# Surrogate-model predictions for real and hypothetical materials (not calculations)

ML-r2SCAN predicts that NaCuTiS₃ (space group P2₁/m) has a volume per atom of 18.5 Å^3/atom.
ML-r2SCAN gives In(SH)S (space group Pmn21) a volume per atom of 19.1 Å^3/atom.
ML-r2SCAN gives hafnium pyroarsenate (space group P2₁2₁2₁) a volume per atom of 15.6 Å^3/atom.
ML-r2SCAN predicts that Lu₇Cr₅As₁₈Pd₂₈ (space group P4₂/mnm) has a volume per atom of 16.7 Å^3/atom.
ML-r2SCAN+U predicts that Ni₃InIO₈ (space group R3̄m) has a volume per atom of 11.6 Å^3/atom.
ML-r2SCAN gives Hf₃RhV₂Mg₂Al (space group C2/m) a volume per atom of 18.1 Å^3/atom.
ML-r2SCAN predicts that Ca₂SrZn₆ (space group P6/mmm) has a volume per atom of 22.8 Å^3/atom.
ML-r2SCANh predicts that Bi₂TiSe₅ (space group P4/n) has a volume per atom of 27.5 Å^3/atom.